Formula, Space group, System, Method, Remark, Result
SrSe, Fm-3m, "Na on Sr's site, in the growth that favours it most", ML-r2SCAN+rVV10 with HSE06 band edges, further charges may be stable, defect formation energy with EF halfway between the VBM and CBM -0.18 eV
Co2InAlTe4, I-42m, "missing Al atom (v_{Al}), optimal growth conditions for forming the defect", ML-r2SCAN+rVV10 with HSE06 band edges, further charges may be stable, defect formation energy with EF halfway between the VBM and CBM 1.05 eV
Sc2Si2O7, Fd-3m, interstitial Be, "an ML model of the study of a defect (r2SCAN, against HSE06's band edges)", further charges may be stable, "formation energy of the defect with the Fermi level at mid-gap, under growth conditions that favour it 1.47 eV"
K2Ba3CdInTe4Br5, P-1, "Ba antisite on the In site (Ba_{In}), optimal growth conditions for forming the defect", ML-r2SCAN+rVV10 with HSE06 band edges, further charges may be stable, defect formation energy with EF halfway between the VBM and CBM 1.97 eV
LaCuO2, R-3m, "interstitial H, in the growth that favours it most", ML-r2SCAN with HSE06 band edges, further charges may be stable, defect formation energy with EF halfway between the VBM and CBM 1.68 eV
Sc2O2Se, I4/mmm, interstitial Au, "an ML model of the study of a defect (r2SCAN, against HSE06's band edges)", further charges may be stable, "formation energy of the defect with the Fermi level at mid-gap, under growth conditions that favour it 3.30 eV"
Nb2TeSe3I4, P-1, interstitial H atom (H_{i}), "an ML model of the study of a defect (r2SCAN+rVV10, against HSE06's band edges)", further charges may be stable, "formation energy of the defect with the Fermi level at mid-gap, under growth conditions that favour it 1.57 eV"
AsSIO, P1, S-site P (P_{S}), "an ML model of the study of a defect (r2SCAN, against HSE06's band edges)", further charges may be stable, "formation energy of the defect with the Fermi level at mid-gap, under growth conditions that favour it 2.66 eV"
Rb2TeO3, P-3, "F on O's site, in the growth that favours it most", ML-r2SCAN with HSE06 band edges, further charges may be stable, defect formation energy with EF halfway between the VBM and CBM 1.05 eV
ZnMn3Te4, P-43m, "Te antisite on the Mn site (Te_{Mn}), optimal growth conditions for forming the defect", ML-r2SCAN+rVV10 with HSE06 band edges, further charges may be stable, defect formation energy with EF halfway between the VBM and CBM 1.74 eV
Rb2WO4, C2/m, "interstitial H, in the growth that favours it most", ML-r2SCAN with HSE06 band edges, further charges may be stable, defect formation energy with EF halfway between the VBM and CBM 1.15 eV
Co2SiO4, P2_1/m, Si-site B (B_{Si}), "an ML model of the study of a defect (r2SCAN, against HSE06's band edges, with one trapped carrier's self-interaction removed)", further charges may be stable, "formation energy of the defect with the Fermi level at mid-gap, under growth conditions that favour it 0.36 eV"